These calculated values have been blurred a little, so none is exact

## 4H-SiC [P63mc], F on C's site next to Ge on Si's site
approximate hybrid DFT (HSE06) results
pairing energy for F_C⁰ + Ge_Si⁰ ⇌ (F_C–Ge_Si)⁰ (isolated defects minus complex): 0.68 eV

## monoclinic HfO2 [P21/c], Ti on Hf's site next to a vacancy of Hf
approximate hybrid DFT (HSE06) results
remark: the host may rearrange around Ti_Hf–v_Hf(-2); Ti_Hf–v_Hf can rearrange into a lower defect; the host may rearrange around v_Hf(-2)
pairing energy for Ti_Hf⁰ + V_Hf²⁻ ⇌ (Ti_Hf–V_Hf)²⁻ (isolated defects minus complex): 1.14 eV

## alpha-alumina, vacancy-hafnium pair (V_Al–Hf_Al)
approximate hybrid DFT (HSE06) results
remark: v_Al can rearrange into a lower defect
pairing energy for Hf_Al¹⁺ + V_Al²⁻ ⇌ (Hf_Al–V_Al)¹⁻ (isolated defects minus complex): 1.98 eV

## gallium nitride, vacancy-tin pair (V_Ga–Sn_Ga)
approximate hybrid DFT (HSE06) results
pairing energy for neutral defects (isolated defects minus complex): 2.37 eV

## β-gallium oxide, calcium-aluminum pair (Ca_Ga–Al_Ga)
approximate hybrid DFT (HSE06) results
pairing energy for Al_Ga⁰ + Ca_Ga¹⁻ ⇌ (Al_Ga–Ca_Ga)¹⁻ (isolated defects minus complex): 0.2 eV